# Values estimated by a neural network for real and hypothetical materials

formula	space group	theory	remark	result
CuZn2AlS4	I-42m	ML-DFT-r2SCAN	-	conduction-band effective mass 0.238 m0
amorphous Ta₀.₉₃Al₀.₀₇Ox	-	ML-r²SCAN with HSE06's shift	a learned potential made the glass; this method failed a lab check	predicted optical band gap Eg from the Tauc plot 4.69 eV